compound, space group, theory, average interband contribution to Im(ε) in the 800–2500 nm range
Co3Ca2B5, #3, ML-DFT (r2SCAN), 28.0